Neither calculated nor measured, every value below is a machine-learned model's estimate of what the named method would find. Some random noise has been added.

Surrogate HSE06 predicts the incremental interstitial binding energy for Si-I containing the Zr interstitial attached to a monovacancy with two As substituted in its first shell (remark: all defects neutral) to be about 2.61 eV.
The total binding energy (energy released on assembling the neutral cluster from isolated neutral defects) obtained with surrogate HSE06 for a vacancy whose nearest neighbours include one P and one As in α-Ge is 2.59 eV.
The surrogate HSE06 prediction for the binding energy (positive if they attract) (between neutral defects) of a substitutional Au atom next to interstitial Cu in diamond-cubic Ge is 1.4 eV.
At the surrogate HSE06 level, the binding energy (positive if they attract) (between neutral defects) for Mo at an interstitial site adjacent to vanadium at an interstitial site in diamond cubic Si is 0.75 eV.
The surrogate HSE06 total cluster binding energy for a single CZn3V defect in diamond-cubic Ge (Fd-3m) (remark: all defects neutral) is 2.6 eV.
